Estimated by a model fitted to DFT

Compound; Method; Remark; Ideal work of separation [J m⁻²]
cubic SrTiO3(100)/cubic RuS2(100) stack; ML-r2SCAN+rVV10; -; 0.93
cubic YZn(110)/cubic LaPb3(110) stack; ML-r2SCAN+rVV10; -; 2.17
cubic RuAl(110)/rhombohedral YOF(0001) stack; ML-r2SCAN+rVV10; this method failed a lab check: work of separation; 0.5
P-62m Pd2Si(10-10) on Fm-3m Ni(100); ML-r2SCAN+rVV10; -; 4
tetragonal La2O2Te(101)/trigonal SrZn2P2(0001) stack; ML-r2SCAN+rVV10; -; 0.79
tetragonal TaO2(100)/rhombohedral AlF3(10-14) stack; ML-r2SCAN+rVV10; this method failed a lab check: work of separation; 2.04
Ag(001)/AlF3(11−20) stack; ML-r2SCAN+rVV10; this method failed a lab check: a work of adhesion's change between two substrates; 0.31
hexagonal SrAg5(0001)/cubic SrCl2(111) stack; ML-r2SCAN+rVV10; this method failed a lab check: work of separation; 0.4
orthorhombic BaH2(001)/cubic BaZrO3(100) stack; ML-r2SCAN+rVV10; -; 1.24
C49 ZrSi2(010)/c-BN(110) stack; ML-r2SCAN+rVV10; this method failed a lab check: work of separation; 2.16
C15 YRh2(100)/hexagonal HfB2(11-20) stack; ML-r2SCAN+rVV10; -; 4.4
Cr(110)/Nb2O5(110) stack; ML-r2SCAN+rVV10; this method failed a lab check: a work of adhesion's change between two substrates; 1.86
C49 ZrSi2(010)/cubic LuPd(110) stack; ML-r2SCAN+rVV10; -; 3.16
tetragonal Nb3Si(100)/bcc Li(110) stack; ML-r2SCAN+rVV10; -; 1.89
cubic LaCd(111)/rhombohedral NaHF2(11-20) stack; ML-r2SCAN+rVV10; this method failed a lab check: work of separation; 0.65
rhombohedral Ti5Al2C3(0001)/tetragonal Sr2ZnN2(001) stack; ML-r2SCAN+rVV10; this method failed a lab check: work of separation; 2.26
hexagonal YCu5(0001)/cubic SrMg(111) stack; ML-r2SCAN+rVV10; -; 2.09
hexagonal Ho(10-10)/hexagonal Zr(10-11) stack; ML-r2SCAN+rVV10; -; 2.85
orthorhombic ZrGe2(010)/monoclinic Cu2GeS3(010) stack; ML-r2SCAN+rVV10; this method failed a lab check: work of separation; 1.83
Be(0001)/Al-terminated V2AlC(0001) stack; ML-r2SCAN+rVV10; this method has passed no lab check, and failed one on pairs that react; 2.58
tetragonal KAlF4(102)/monoclinic HfZrO4(102) [ferroelectric hafnia (210)] stack; ML-r2SCAN+rVV10; -; 0.81
Os(0001)/InTaO4(−111) stack; ML-r2SCAN+rVV10; this method failed a lab check: a work of adhesion's change between two substrates; 1.55
Fm-3m SrCl2(111) on F-43m AlSb(111)B; ML-r2SCAN+rVV10; -; 0.28
orthorhombic Sr2Nb2O7(010)/orthorhombic SrHfO3(010) stack; ML-r2SCAN+rVV10; -; 1.26
Pm-3m MgAu(111) on Pnnm CaCl2(110); ML-r2SCAN+rVV10; this method failed a lab check: work of separation; 0.36
orthorhombic Rb2Se3(110)/tetragonal SrWO4(101) stack; ML-r2SCAN+rVV10; -; 0.5
rutile RuO2(101)/rhombohedral GeTe(11-20) stack; ML-r2SCAN+rVV10; this method failed a lab check: work of separation; 0.98
monoclinic MnPS3(001)/rhombohedral B6P(01-12) stack; ML-r2SCAN+rVV10; -; 1.06
hexagonal Ru(10-11)/bcc Ta(110) stack; ML-r2SCAN+rVV10; -; 6.04
Im-3m Mo(110) on P63/mcm Sc5Si3(0001); ML-r2SCAN+rVV10; -; 3.86
AuCu3-type TmIn3(100)/trigonal PtSe2(0001) stack; ML-r2SCAN+rVV10; -; 1.27
Cu(111) on BaWO4(001) (scheelite structure); ML-r2SCAN+rVV10; this method failed a lab check: a work of adhesion's change between two substrates; 0.58